Ga$_{0.75}$In$_{0.25}$As/In$_{0.6875}$Al$_{0.3125}$As$_{0.75}$Sb$_{0.25}$ heterojunction on InP(001) | ML-HSE06 with spin–orbit coupling (remark: this method failed a lab check) | conduction band lineup (In$_{0.6875}$Al$_{0.3125}$As$_{0.75}$Sb$_{0.25}$ measured from In$_{0.25}$Ga$_{0.75}$As) 0.26 eV
C5H8ClBr5O6 [P-1] | ML-r²SCAN+rVV10 | hole effective mass 6.9 mₑ
Ir$_7$Sn$_{24}$CoS$_8$ [P4/nmm] | ML-r²SCAN+rVV10 | shear modulus of elasticity 39.1 GPa
AlSb$_{0.25}$P$_{0.75}$/Ga$_{0.0625}$Al$_{0.9375}$P heterojunction on GaAs(001) | ML-HSE06 with spin–orbit coupling (remark: this method failed a lab check) | conduction band lineup (Al$_{0.9375}$Ga$_{0.0625}$P measured from AlP$_{0.75}$Sb$_{0.25}$) -0.19 eV
Al$_3$Cr$_2$Ta$_4$C$_3$ [C2/c] | ML-DFT (r2SCAN) | ω$_p$ 2.36 eV
Sr2Cu2TeSF2 [P-1] | ML-hybrid DFT (HSE06) | optical permittivity ε$_{opt}$ 5.07
tetragonal CoSn$_2$(100) on rhombohedral CuRhO$_2$(01$\bar{1}$2) | ML-r²SCAN+rVV10 (remark: this method failed a lab check) | work of separation 1.42 J m-2
In$_{0.1875}$Al$_{0.1875}$Ga$_{0.625}$As/AlSb$_{0.375}$As$_{0.625}$ heterojunction on InP(001) | ML-HSE06 with spin–orbit coupling (remark: this method failed a lab check) | conduction band lineup (AlAs$_{0.625}$Sb$_{0.375}$ measured from In$_{0.1875}$Al$_{0.1875}$Ga$_{0.625}$As) 0.51 eV
Sn$_3$Sc$_4$ZrO$_{14}$ [P$\bar{1}$], at 300 K | ML-DFT (r2SCAN) | κ$_L$ (isotopically pure) 2.87 W m⁻¹ K⁻¹
NbK$_2$Cl$_2$Br$_4$ [C2/m] | ML-hybrid DFT (HSE06) | predicted energy gap 1.59 eV
As$_9$B$_{19}$N$_{25}$ [P3] | ML-DFT (r2SCAN) | formation energy -1.03 eV atom⁻¹
amorphous GeSbTeSe (atomic ratio Ge:Sb:Te:Se = 10:12:52:26) | an ML model of a learned potential | mass density ρ$_m$ 5.28 g/cm^3
bilayer LuInS4 | ML-r²SCAN+rVV10 (remark: this method failed a lab check) | work of separation 0.364 J m-2
amorphous SiO2/HfO2 with an oxide layer of 75% Ga and 25% Na | ML-DFT (r2SCAN) (remark: a learned potential made the glass; this method failed a lab check; the HfO2 is largely crystalline) | ΔV$_{th}$ -0.476 V
C$_4$H$_{14}$Cl$_2$N$_2$O [C2/c] | ML-r²SCAN+rVV10 | CBM effective mass 1.11 mₑ
Ru$_3$O$_6$H(110) surface [Pmn2$_1$] | ML-BEEF-vdW, on RPBE's structures | BEEF-vdW hydrogen adsorption energy E$_{ads}$ -0.81 eV
GaRb$_3$S$_3$ [C2/m], at 300 K | ML-r²SCAN+rVV10 | κ$_L$ (isotopically pure) 0.58 W m⁻¹ K⁻¹
amorphous HfGeSe (atomic ratio Hf:Ge:Se = 53:29:18) | ML-r²SCAN with HSE06's shift (remark: a learned potential made the glass; this method failed a lab check) | predicted Tauc gap 2.53 eV
BiAgTi$_6$Hf$_4$O$_{22}$ [C2/c] | ML-DFT (r2SCAN) | static k value 41.6
WZn$_2$O$_4$ [C2/c], Cl on the O site (Cl$_{O}$) | ML-r²SCAN with HSE06 band edges (remark: further charges may be stable) | E(0/+1) - E$_{VBM}$ 0.72 eV
ordered LiIn$_{0.5}$Al$_{0.5}$Se$_2$ [I$\bar{4}$] | ML-DFT (r2SCAN) | optical permittivity ε$_{opt}$ 4.95
Pt$_2$Mg$_5$La [Immm] | ML-DFT (r2SCAN) | K$_0$ 64 GPa
Fm-3m TaC(100) on Fm-3m Rb2Se(111) | ML-r²SCAN+rVV10 with HSE06 band edges (remark: this method failed a lab check) | electron Schottky barrier 1.16 eV
silver tetrafluoroaurate (AgAuF$_4$) [I4/mcm] | ML-DFT (r2SCAN) (remark: without LO-TO splitting) | highest phonon wavenumber at q = 0 (without LO–TO splitting) 546 cm^-1